Task: estimate the ML-r²SCAN+U shifted to the HSE06 gap result for monoclinic MoCoSeO6 in P21, #4.
Answer: absorption coefficient at 589 nm from direct transitions 0.0 per μm

Q: What does ML-r²SCAN shifted to the HSE06 gap give for tetragonal OsBaNaO4 in I-42d, #122?
A: The absorption coefficient at 589 nm from direct transitions is 0.0 per μm.

Q: What does ML-r²SCAN shifted to the HSE06 gap give for monoclinic Ga4Cs4TeP2Se12 in C2/c, #15?
A: The absorption coefficient at 589 nm from direct transitions is 0.0 per μm.

Task: estimate the ML-r²SCAN+U shifted to the HSE06 gap result for orthorhombic IrInO4 in Cmmm, #65.
Answer: absorption coefficient at 589 nm from direct transitions 4.6 per μm

Task: estimate the ML-r²SCAN shifted to the HSE06 gap result for trigonal PaAl3Pb3Si2O14 in P321, #150.
Answer: absorption coefficient at 589 nm from direct transitions 0.0 per μm

Q: What does ML-r²SCAN shifted to the HSE06 gap with spin–orbit coupling give for monoclinic BiAc2H3 in C2/m, #12?
A: The absorption coefficient at 589 nm from direct transitions is 29.4 per μm.

Q: What does ML-r²SCAN+rVV10 shifted to the HSE06 gap give for orthorhombic Li2KSb in Pmmn, #59?
A: The absorption coefficient at 589 nm from direct transitions is 1.3 per μm.

Task: estimate the ML-r²SCAN+U shifted to the HSE06 gap result for orthorhombic GaBaF5 in P212121, #19.
Answer: absorption coefficient at 589 nm from direct transitions 0.0 per μm

Q: What does ML-r²SCAN+rVV10 shifted to the HSE06 gap give for B16H12FAgO2S in P-1?
A: The absorption coefficient at 589 nm from direct transitions is 0.0 per μm.

Task: estimate the ML-r²SCAN+rVV10 shifted to the HSE06 gap result for triclinic NpH3SePO5 in P-1, #2.
Answer: absorption coefficient at 589 nm from direct transitions 0.0 per μm

Q: What does ML-r²SCAN shifted to the HSE06 gap give for monoclinic Cu2ZrHf7Sr7O25 in Pm, #6?
A: The absorption coefficient at 589 nm from direct transitions is 0.0 per μm.

Task: estimate the ML-r²SCAN shifted to the HSE06 gap result for Ba5Ta2O10 in C2.
Answer: absorption coefficient at 589 nm from direct transitions 0.0 per μm

Q: What does ML-r²SCAN shifted to the HSE06 gap give for orthorhombic NpCdO4 in Cmmm, #65?
A: The absorption coefficient at 589 nm from direct transitions is 0.0 per μm.

Q: What does ML-r²SCAN+rVV10 shifted to the HSE06 gap give for orthorhombic Ag3SbSe4 in Pmn21, #31?
A: The absorption coefficient at 589 nm from direct transitions is 20.8 per μm.

Q: What does ML-r²SCAN+rVV10 shifted to the HSE06 gap give for monoclinic HfLiKI2Br2Cl2 in P21/c, #14?
A: The absorption coefficient at 589 nm from direct transitions is 0.0 per μm.

Task: estimate the ML-r²SCAN shifted to the HSE06 gap result for BaAg2ZrS4 in I222.
Answer: absorption coefficient at 589 nm from direct transitions 1.0 per μm

Q: What does ML-r²SCAN shifted to the HSE06 gap give for monoclinic UCa2Ag2S6 in C2/m, #12?
A: The absorption coefficient at 589 nm from direct transitions is 3.8 per μm.

Task: estimate the ML-r²SCAN+rVV10 shifted to the HSE06 gap result for orthorhombic VPb2S4 in Pnn2, #34.
Answer: absorption coefficient at 589 nm from direct transitions 6.2 per μm

Task: estimate the ML-r²SCAN shifted to the HSE06 gap result for tetragonal In2MgGeS6 in P-42m, #111.
Answer: absorption coefficient at 589 nm from direct transitions 0.0 per μm

Task: estimate the ML-r²SCAN shifted to the HSE06 gap result for orthorhombic barium sulfate in Cmce, #64.
Answer: absorption coefficient at 589 nm from direct transitions 0.0 per μm

Task: estimate the ML-r²SCAN shifted to the HSE06 gap result for beta-beryllium hydroxide.
Answer: absorption coefficient at 589 nm from direct transitions 0.0 per μm

Task: estimate the ML-r²SCAN shifted to the HSE06 gap result for CuFeScO4 in P2/m.
Answer: absorption coefficient at 589 nm from direct transitions 0.0 per μm

Q: What does ML-r²SCAN+rVV10 shifted to the HSE06 gap give for orthorhombic H9C9S2N2O in Pmm2, #25?
A: The absorption coefficient at 589 nm from direct transitions is 0.1 per μm.

Task: estimate the ML-r²SCAN shifted to the HSE06 gap with spin–orbit coupling result for triclinic SrZnS2 in P-1, #2.
Answer: absorption coefficient at 589 nm from direct transitions 0.0 per μm